(1 0 1) orthorhombic Ba₃GdCuRuO₉ surface [Cmmm]; ML-r2SCAN+U; ionization potential 4.5 eV
RbNaScBiCl8 [P-1]; ML-r2SCAN+rVV10; mean electron mass 7 electron masses
LaNb3NiN5 [R-3m]; ML-r2SCAN, quasi-harmonic to first order; mean linear thermal expansion at 300 K by r2SCAN 8 10⁻⁶/K
tetragonal Sc₁₇Ti₁₈N₃₆ [I4̄m2]; ML-GGA-PBEsol; shear modulus 186 GPa
tetragonal CaBiO₂At [I4mm]; ML-r²SCAN; electronic permittivity by r2SCAN 6.2
triclinic Mo₅Nb(PO₄)₆ [P1]; ML-r2SCAN+U; mean electron mass 21 electron masses
Mo(110) coating on Al-ended LiAlO₂(101) (γ-LiAlO2 type); ML-r2SCAN+rVV10 (remark: this method failed a lab check); work of separation 2.1 J/m²
Sr7CaLaMg8Si16Ag7 [I-4m2]; ML-GGA-PBEsol; bulk modulus 63 GPa
Al₀.₆₂₅Ga₀.₃₇₅As₀.₈₁₂₅P₀.₁₈₇₅/GaSb interface (substrate: GaAs(001)); ML-HSE06+SOC (remark: this method failed a lab check); electron barrier from the first layer into the second 0.0 eV
Na2CuAlAs2 [Ibam], (101) surface; ML-r2SCAN+rVV10; ionization potential 3.6 eV
In₀.₀₆₂₅Al₀.₉₃₇₅As₀.₆₈₇₅P₀.₃₁₂₅/InGaAs (In content 6.25%) interface (substrate: GaAs(110)); ML-HSE06+SOC (remark: this method failed a lab check); electron barrier from the first layer into the second -0.1 eV
CaSn(BO3)2 [R-3], (10-14) surface; ML-RPBE; adsorption energy of C by RPBE 4.6 eV
monoclinic hafnium tritelluride (HfTe₃) [P2₁/m], (1 0 0) face; ML-r2SCAN+rVV10; surface energy 0.3 J/m²
(2 1 1) orthorhombic MgSnAsP surface [I2₁2₁2₁]; ML-r2SCAN+rVV10; ionization potential 5.3 eV
orthorhombic MgSi₂B₁₂ [Pnma], B vacancy (V_B), in the growth that favours it most; ML-r2SCAN with HSE06 band edges (remark: further charges may be stable); formation energy with Fermi level in mid gap 3.6 eV
Tl2PuCl6 [P-4n2]; ML-r2SCAN+rVV10; hole mass 3.1 m_e
(101̄3) hexagonal Ta₂Ti₃Ge surface [P6₃/mmc]; an ML model of the study of adsorption in HSE06 (starting from r2SCAN's structures); adsorption energy of OH by HSE06 -2.4 eV
(3 0 1) cubic YSc₃O₆ surface [Ia3̄]; an ML model of the study of adsorption in HSE06 (starting from r2SCAN's structures); adsorption energy of CO by HSE06 -0.4 eV
triclinic MgSb₄O₈ [P1]; ML-r2SCAN and HSE06; static permittivity 15
C14H10Br2HgN4Si2 [C2/c]; ML-r2SCAN+rVV10; mean electron mass 4 electron masses
orthorhombic Hf₇TiCd₈O₂₄ [Pnma]; ML-r²SCAN; energy of formation -2.7 eV per atom
orthorhombic La₄Be₆Sn₃SbRh₈ [Pmm2]; ML-r²SCAN; plasma frequency 3.1 eV
(1 0 1) tetragonal AlHf₄Nb₅ surface [P4/mmm]; ML-r²SCAN; work function 3.8 eV
cubic AcCrO₃ [Pm3̄m]; ML-r²SCAN; estimated band gap 2.5 eV